A machine-learned model estimated all of the following values to approximate the stated functional; they are not calculations or measurements. Some random noise has been added.

The ML-HSE06 functional places the neutral binding energy (referenced to the two isolated neutral defects, positive if pairing is favoured) for the 1NN complex of an extra Sc atom on the monolayer with one Pt atom in place of a host Mo atom in monolayer MoSe2 at 3.38 eV.
System: Ge occupying one Mo site with a single Mn atom replacing Mo as its nearest neighbour in monolayer MoSe2; functional: ML-HSE06; pair binding strength (energy by which the neutral pair lies below its separate neutral constituents): about 1.0 eV.
For a system consisting of wurtzite BeO with one Sb atom in place of a host O atom sitting right next to one Bi atom in place of a host O atom, the ML-HSE06 binding energy (separated minus paired, all defects neutral) is 1.3 eV.
The short answer is that the ML-HSE06 pair stabilization energy (energy saved by combining two neutral defects into a neutral complex) for substitutional Re on the Si site adjacent to the Fe_Si substitutional defect in ZrSiO4 (I41/amd) is 1.07 eV.
This section concerns the Nb_i defect adjacent to the Sc_Al substitutional defect in Al2O3 (R-3c), whose pair binding energy (neutral charge states, negative if unbound) in ML-HSE06 is 1.2 eV.
ML-HSE06 puts the pair stabilization energy (energy saved by combining two neutral defects into a neutral complex) for the 1NN complex of the O vacancy with an interstitial Li atom in θ-Al2O3 at 1.5 eV.
For a vacancy left by a missing O atom immediately neighbouring S on the O sublattice in Hf0.5Zr0.5O2 in hafnia's polar orthorhombic form, with Hf and Zr in alternate (001) planes, ML-HSE06 gives the pair binding strength (energy by which the neutral pair lies below its separate neutral constituents) as 0.8 eV.
The predicted pair stabilization energy (energy saved by combining two neutral defects into a neutral complex) for Cr at an interstitial site as a nearest neighbour of B substituting for Be in wurtzite BeO, using ML-HSE06, is about 0.8 eV.
What does ML-HSE06 give for the pair binding energy of a defect pair in SiO2 (P3221) with S at a site normally held by O next to the Re-on-Si substitution (remark: all defects neutral)? 2.1 eV.
